Estimates for ideal, clean interfaces

We ran ML-r2SCAN+rVV10 on the LaMg3(110) (Fm-3m)/Si(100) (Fd-3m) interface (remark: this method failed a lab check: work of separation) and found that its work of separation (WoS) is 2.3 J/m^2.
When the AlInAs2(100) (P-4m2) [zincblende (110)]/Cu3NbSe4(110) (P-43m) interface is calculated with ML-r2SCAN+rVV10, the work of separation (WoS) is 0.8 J/m^2.
We ran ML-r2SCAN+rVV10 on the Ta5B6(010) (Cmmm)/MgH2(110) (P42/mnm) interface (remark: this method failed a lab check: work of separation) and found that its work of separation (WoS) is 1.8 J/m^2.
We ran ML-r2SCAN+rVV10 on the CoSi2(111) (Fm-3m)/Er2O2Se(01-11) (P-3m1) interface (remark: this method failed a lab check: work of separation) and found that its work of separation (WoS) is 1.2 J/m^2.
When the NbTe2(20-1) (C2/m)/Ti3Se4(10-10) (P63/m) interface is calculated with ML-r2SCAN+rVV10, the work of separation (WoS) is 1.1 J/m^2.
We ran ML-r2SCAN+rVV10 on Pm-3m MgAg(110) on P41212 Ti5Si4(101) and found that its work of separation (WoS) is 2.2 J/m^2.
We ran ML-r2SCAN+rVV10 on the NbP(101) (I41md)/V3B4(110) (Immm) interface and found that its work of separation (WoS) is 3.6 J/m^2.
When Be(0001) on Sn-ended Ti2SnC(0001) (211 MAX structure) is calculated with ML-r2SCAN+rVV10 (remark: this method has passed no lab check, and failed one on pairs that react), the interfacial cleavage energy is 1.6 J/m^2.
We ran ML-r2SCAN+rVV10 on the Ti5Se4(100) (I4/m)/Gd3Ga5O12(110) (Ia-3d) interface (remark: this method failed a lab check: work of separation) and found that its work of separation (WoS) is 1.3 J/m^2.
When the WN(10-10) (P-6m2)/Co2Al9(011) (P21/c) interface is calculated with ML-r2SCAN+rVV10, the work of separation (WoS) is 2 J/m^2.
We ran ML-r2SCAN+rVV10 on R-3m HgIn(10-14) on Pnma Co2Si(100) and found that its work of separation (WoS) is 2.6 J/m^2.
When the NdMg2(111) (Fd-3m)/TbHg(100) (Pm-3m) interface is calculated with ML-r2SCAN+rVV10, the work of separation (WoS) is 2.3 J/m^2.